Estimated by a model fitted to DFT

| compound | space group | system | theory | result |
|---|---|---|---|---|
| alpha-SnO | P4/nmm | Fe on Sn's site next to interstitial Li | ML-HSE06 hybrid DFT | pairing energy for (Fe_Sn–Li_i)[1+] formed from Fe_Sn[0] + Li_i[1+] (positive = bound) 0.17 eV |
| zinc-blende SiGe | F-43m | H on Si's site next to interstitial F, an ordered alloy | ML-HSE06 hybrid DFT | pairing energy for (H_Si–F_i)[0] formed from H_Si[1-] + F_i[1+] (positive = bound) 1.4 eV |